Estimates for ideal, clean interfaces

| formula | method | remark | W_sep [J m⁻²] |
|---|---|---|---|
| P3121 Se(10-10) on C2/m MgV2O6(001) | ML-predicted r2SCAN+rVV10 | - | 0.3 |
| CsCl-type TbMg(100)/cubic lithium chloride (100) | ML-predicted r2SCAN+rVV10 | this method failed a lab check: work of separation | 0.6 |
| orthorhombic Pd₃S(001)/body-centered cubic tungsten(100) | ML-predicted r2SCAN+rVV10 | - | 4.4 |
| tetragonal SrGa₄(112)/rock-salt niobium nitride (100) | ML-predicted r2SCAN+rVV10 | - | 1.5 |
| tetragonal copper indium sulfide (101)/hexagonal SrAs(101̄0) | ML-predicted r2SCAN+rVV10 | - | 1.3 |
| monoclinic Pt₃Si(101̄)/cubic TmMg(100) | ML-predicted r2SCAN+rVV10 | - | 4.4 |
| Fm-3m Rh(100) on P4/nmm ZrSiSe(001) | ML-predicted r2SCAN+rVV10 | - | 2 |
| silver(111)/Mg-terminated potassium magnesium fluoride (001) | ML-predicted r2SCAN+rVV10 | this method failed a lab check: a work of adhesion's change between two substrates | 0.4 |
| cubic ErAuSn(110)/NaCl-type lithium iodide (110) | ML-predicted r2SCAN+rVV10 | - | 0.7 |
| cubic Sr₃SnO(100)/orthorhombic zirconium monosilicide (111) | ML-predicted r2SCAN+rVV10 | - | 1.4 |
| monoclinic niobium ditelluride (201̄)/trigonal tantalum hemicarbide (0001) | ML-predicted r2SCAN+rVV10 | - | 2 |
| tetragonal zirconium dihydride (101)/layered hexagonal MgMoN₂(0001) | ML-predicted r2SCAN+rVV10 | this method failed a lab check: work of separation | 1.6 |